{"formula": "PtMgY2O6", "sg": "#146", "xc": "ML-r²SCAN", "estimated Eg [eV]": 2.67}